Estimates for ideal, clean interfaces

Pt(111) on top of B-ended aluminium diboride-structured ZrB$_2$(0001) was studied in ML-estimated r2SCAN+rVV10 (remark: this method has passed no lab check, and failed one on pairs that react), where its work of separation equals 4.69 J/m². Within ML-estimated r2SCAN+rVV10, rhombohedral RbErO$_2$(10$\bar{1}$4) covered by hexagonal Hf$_3$Al$_3$C$_5$(0001) (remark: this method failed a lab check: work of separation) is found to have a work of separation of 1.44 J/m². P4/mmm FePt(001) on P63/mmc Sc2O2S(0001) was studied in ML-estimated r2SCAN+rVV10 (remark: this method failed a lab check: work of separation), where its work of separation equals 1.65 J/m². Within ML-estimated r2SCAN+rVV10, tetragonal HfH$_2$(101) covered by cubic Fe(110) is found to have a work of separation of 3.46 J/m². Ti(0001) on top of Al-ended aluminium diboride-structured AlB$_2$(0001) was studied in ML-estimated r2SCAN+rVV10 (remark: this method has passed no lab check, and failed one on pairs that react), where its work of separation equals 4.19 J/m². Within ML-estimated r2SCAN+rVV10, hexagonal Ru(10$\bar{1}$1) covered by C49 ZrSi$_2$(010) is found to have a work of separation of 5.7 J/m². rhombohedral RbLaO$_2$(10$\bar{1}$4) covered by monoclinic Cu$_2$SiS$_3$(010) was studied in ML-estimated r2SCAN+rVV10, where its work of separation equals 0.97 J/m². Within ML-estimated r2SCAN+rVV10, P63/mmc ZrNi3(10-10) on Fddd TiGe2(001) is found to have a work of separation of 4.22 J/m². Within ML-estimated r2SCAN+rVV10, trigonal GaPO$_4$(0001) covered by hexagonal Nb$_4$AlC$_3$(0001) (remark: this method failed a lab check: work of separation) is found to have a work of separation of 2.85 J/m². cubic ThN(110) covered by cubic Mo$_3$Ge(100) was studied in ML-estimated r2SCAN+rVV10, where its work of separation equals 3.19 J/m². cubic ZnS(111)A covered by trigonal CaI$_2$(0001) was studied in ML-estimated r2SCAN+rVV10, where its work of separation equals 0.17 J/m². monoclinic HfZrO$_4$(001) [ferroelectric hafnia (100)] covered by rhombohedral B$_6$As(10$\bar{1}$1) was studied in ML-estimated r2SCAN+rVV10, where its work of separation equals 2.26 J/m². Cmcm SrSn(010) on C2/m MgV2O6(001) was studied in ML-estimated r2SCAN+rVV10 (remark: this method failed a lab check: work of separation), where its work of separation equals 1.17 J/m². P-6m2 LiPd(10-11) on C2/m CuAl(10-1) was studied in ML-estimated r2SCAN+rVV10, where its work of separation equals 2.69 J/m². Within ML-estimated r2SCAN+rVV10, hexagonal Na$_3$Sb(0001) covered by tetragonal V$_5$Si$_3$(101) (remark: this method failed a lab check: work of separation) is found to have a work of separation of 1.2 J/m². Fm-3m KF(100) on F-43m HfPdSn(110) was studied in ML-estimated r2SCAN+rVV10, where its work of separation equals 0.8 J/m².